Task: estimate the ML-r2SCAN shifted to the HSE06 gap result for La$_{2}$Li$_{2}$O$_{10}$Ti$_{3}$ (space group I4/mmm).
Answer: direct contribution to the absorption coefficient at 589 nm 0.0 per μm

Q: What does ML-r2SCAN+rVV10 shifted to the HSE06 gap give for C26H38Ge2As4 (space group P-1)?
A: The direct contribution to the absorption coefficient at 589 nm is 0.0 per μm.

Q: What does ML-r2SCAN shifted to the HSE06 gap give for Al$_{4}$GeS$_{4}$ (space group Fddd)?
A: The direct contribution to the absorption coefficient at 589 nm is 0.0 per μm.

Q: What does ML-r2SCAN+rVV10 shifted to the HSE06 gap give for LaNdRb$_{2}$Te$_{4}$ (space group P2/m)?
A: The direct contribution to the absorption coefficient at 589 nm is 0.0 per μm.

Task: estimate the ML-r2SCAN+U shifted to the HSE06 gap result for Cd$_{2}$GeO$_{9}$V$_{3}$ (space group Fd$\bar{3}$m).
Answer: direct contribution to the absorption coefficient at 589 nm 2.9 per μm

Q: What does ML-r2SCAN shifted to the HSE06 gap give for IrSbTi (space group F$\bar{4}$3m)?
A: The direct contribution to the absorption coefficient at 589 nm is 0.0 per μm.

Task: estimate the ML-r2SCAN+rVV10 shifted to the HSE06 gap result for Bi$_{3}$CeRb$_{3}$S$_{8}$ (space group R$\bar{3}$m).
Answer: direct contribution to the absorption coefficient at 589 nm 0.0 per μm

Q: What does ML-r2SCAN+rVV10 shifted to the HSE06 gap give for BaCeInS4 (space group P21/m)?
A: The direct contribution to the absorption coefficient at 589 nm is 0.0 per μm.

Q: What does ML-r2SCAN shifted to the HSE06 gap give for orthorhombic PrScS3 (space group #62)?
A: The direct contribution to the absorption coefficient at 589 nm is 0.0 per μm.

Task: estimate the ML-r2SCAN+rVV10 shifted to the HSE06 gap result for C$_{10}$H$_{9}$ClO$_{3}$ (space group P2$_{1}$).
Answer: direct contribution to the absorption coefficient at 589 nm 0.0 per μm

Task: estimate the ML-r2SCAN+U+rVV10 shifted to the HSE06 gap result for dicalcium diphosphate (space group P2$_{1}$/c).
Answer: direct contribution to the absorption coefficient at 589 nm 0.0 per μm

Task: estimate the ML-r2SCAN+rVV10 shifted to the HSE06 gap result for Tl3PaSn2S6 (space group C2/m).
Answer: direct contribution to the absorption coefficient at 589 nm 0.6 per μm